Machine-learning estimates, not calculations

Compound	Theory	Interfacial work of separation [J m⁻²]
cubic FeNi$_3$(100) on top of tetragonal Y$_2$BiO$_2$(001)	ML-predicted r2SCAN+rVV10	2.8
monoclinic Nb$_6$C$_5$(021) on top of cubic LaCd(100)	ML-predicted r2SCAN+rVV10	3.1
R-3c GaF3(10-14) on P-3m1 Ba3MgNb2O9(11-20)	ML-predicted r2SCAN+rVV10	1.9
hexagonal Ta$_2$AlC(0001) on top of hexagonal FeSn(0001)	ML-predicted r2SCAN+rVV10	4.8